Learned estimates of DFT results for real and hypothetical materials (not simulated directly).

Sc5Pb3 on Ge(110) was studied in ML-r2SCAN, where its interface energy per unit area equals -0.83 J m⁻². BeTe(001) contacted by Ti2Ga was studied in ML-r2SCAN, where its interface energy per unit area equals 0.70 J m⁻². F-terminated diamond(110) contacted by Nb3Te was studied in ML-r2SCAN, where its interface energy per unit area equals -3.68 J m⁻². Within ML-r2SCAN, CdS(0001) contacted by Yb is found to have an interface energy per unit area of -4.73 J m⁻². Si(111) contacted by Rh2P, with interfacial Au was studied in ML-r2SCAN, where its interface energy per unit area equals 0.22 J m⁻². ScRu on diamond(111) was studied in ML-r2SCAN, where its interface energy per unit area equals 2.44 J m⁻². CdTe(110) contacted by VCoSi was studied in ML-r2SCAN, where its interface energy per unit area equals 1.83 J m⁻². Within ML-r2SCAN, GaAs(110) contacted by TiIr is found to have an interface energy per unit area of 0.74 J m⁻². Within ML-r2SCAN, c-BN(001) contacted by Tl is found to have an interface energy per unit area of 5.07 J m⁻². GaN(10-10) contacted by ZrSi2 was studied in ML-r2SCAN, where its interface energy per unit area equals 0.76 J m⁻². Within ML-r2SCAN, AlP(110) contacted by Lu3Si5 is found to have an interface energy per unit area of 0.25 J m⁻². Si(110) contacted by CrB, with interfacial Sc was studied in ML-r2SCAN, where its interface energy per unit area equals 0.89 J m⁻². GaP(001) contacted by ZrNi2Si2 was studied in ML-r2SCAN, where its interface energy per unit area equals 0.86 J m⁻². Ge(111) contacted by GdSi was studied in ML-r2SCAN, where its interface energy per unit area equals -0.09 J m⁻². ZnS(001) contacted by Cr3B4 was studied in ML-r2SCAN, where its interface energy per unit area equals 2.00 J m⁻². Within ML-r2SCAN, H-terminated diamond(001) contacted by MoNi4 is found to have an interface energy per unit area of 2.62 J m⁻².